non-crystalline Al₂₂.₈Zr₁₁.₈Ta₂.₂O₆₃.₂ | ML-r²SCAN+rVV10 (remark: a learned potential made the glass) | density: 4.46 g/cm³